Surrogate-model predictions

Sn(100) (I41/amd)/Sc5Si3(10-10) (P63/mcm)
functional: estimated r2SCAN+rVV10
separation work: 2.18 J/m^2